| crystal | symmetry | theory | result |
|---|---|---|---|
| CaZnW$_2$N$_4$ | P$\bar{3}$m1 | ML-r²SCAN | ε$_∞$ (r2SCAN) 12 |
| NaLa2FeO6 | P21/c | ML-r²SCAN | electronic part of the relative permittivity (ε$_{el}$) 5.7 |
| Sr$_2$Lu$_2$O$_2$Te$_3$ | C2/m | ML-r2SCAN and r2SCAN+rVV10 | electronic part of the relative permittivity (ε$_{el}$) 6.1 |
| Sc$_6$WO$_{12}$ | I4$_1$/a | ML-HSE | electronic part of the relative permittivity (ε$_{el}$) 4.4 |